At the ML model of a dielectric-dependent hybrid + SOC level, a β-(In<sub>0.125</sub>Ga<sub>0.875</sub>)<sub>2</sub>O<sub>3</sub>/β-(Al<sub>0.625</sub>Ga<sub>0.375</sub>)<sub>2</sub>O<sub>3</sub> heterostructure, strained to β-AlGaO<sub>3</sub> (010) (remark: this method failed a lab check) shows a band offset CBM(β-Al<sub>1.25</sub>Ga<sub>0.75</sub>O<sub>3</sub>) − CBM(β-In<sub>0.25</sub>Ga<sub>1.75</sub>O<sub>3</sub>) of 1.7 eV. According to an ML model of a dielectric-dependent hybrid + SOC, a Ca<sub>0.5</sub>Pb<sub>0.5</sub>HfO<sub>3</sub>/SrZr<sub>0.75</sub>Ti<sub>0.25</sub>O<sub>3</sub> heterostructure, strained to PbSnO<sub>3</sub> (001) (remark: this method failed a lab check) has a band offset CBM(SrZr<sub>0.75</sub>Ti<sub>0.25</sub>O<sub>3</sub>) − CBM(Ca<sub>0.5</sub>Pb<sub>0.5</sub>HfO<sub>3</sub>) of -0.9 eV. According to an ML model of a dielectric-dependent hybrid + SOC, a SrSn<sub>0.75</sub>Ti<sub>0.25</sub>O<sub>3</sub>/SrZr<sub>0.75</sub>Hf<sub>0.25</sub>O<sub>3</sub> heterostructure, strained to Sr<sub>0.5</sub>Pb<sub>0.5</sub>HfO<sub>3</sub> (001) (remark: this method failed a lab check) has a band offset CBM(SrZr<sub>0.75</sub>Hf<sub>0.25</sub>O<sub>3</sub>) − CBM(SrSn<sub>0.75</sub>Ti<sub>0.25</sub>O<sub>3</sub>) of 1.0 eV. According to an ML model of a dielectric-dependent hybrid + SOC, a β-(Al<sub>0.75</sub>In<sub>0.25</sub>)<sub>2</sub>O<sub>3</sub>/β-(Al<sub>0.375</sub>Sc<sub>0.625</sub>)<sub>2</sub>O<sub>3</sub> heterostructure, strained to β-Ga<sub>2</sub>O<sub>3</sub> (001) (remark: this method failed a lab check) has a band offset CBM(β-Al<sub>0.75</sub>Sc<sub>1.25</sub>O<sub>3</sub>) − CBM(β-Al<sub>1.5</sub>In<sub>0.5</sub>O<sub>3</sub>) of 0.7 eV.